Learned estimates of DFT results for real and hypothetical materials:

When Ba2In2Se5 (space group P2_1/c, No. 14) is calculated with ML-r2SCAN+rVV10 shifted to the HSE06 gap, the direct absorption edge (α = 10 μm⁻¹) is 3.08 eV.
We ran ML-r2SCAN+rVV10 shifted to the HSE06 gap on MgCd3Br8 (space group P6/m) and found that its direct absorption edge (α = 10 μm⁻¹) is 5.02 eV.
We ran ML-r2SCAN shifted to the HSE06 gap on AlBa4O8Ta (space group P2_1/c, No. 14) and found that its direct absorption edge (α = 10 μm⁻¹) is 5.80 eV.
We ran ML-r2SCAN shifted to the HSE06 gap on CeMgNb2O8 (space group I-4m2) and found that its direct absorption edge (α = 10 μm⁻¹) is 3.88 eV.
When HMnO9Sr2V2 (space group P2_1/m, No. 11) is calculated with ML-r2SCAN+U shifted to the HSE06 gap, the direct absorption edge (α = 10 μm⁻¹) is 3.67 eV.
When AlBa3Cs3H20Li8 (space group R32, No. 155) is calculated with ML-r2SCAN shifted to the HSE06 gap, the direct absorption edge (α = 10 μm⁻¹) is 4.73 eV.
When Cs2NaTlSb2 (space group Ibam) is calculated with ML-r2SCAN shifted to the HSE06 gap + SOC, the direct absorption edge (α = 10 μm⁻¹) is 1.41 eV.
We ran ML-r2SCAN+U shifted to the HSE06 gap on CaMnO2 (space group I-42d) and found that its direct absorption edge (α = 10 μm⁻¹) is 4.31 eV.